Machine-learning estimates, not calculations

formula & space group & case & theory & fixed-charge binding energy (q = -1) [eV] \\
\hline
4H-SiC & P63mc & substitutional Au on the C sublattice paired with N substituting for C & ML-estimated HSE06 & 1.31 \\